ML-DFT-r2SCAN predicts that AgIn2Al24 [Cm] has a formation energy per atom of 0.08 eV/atom.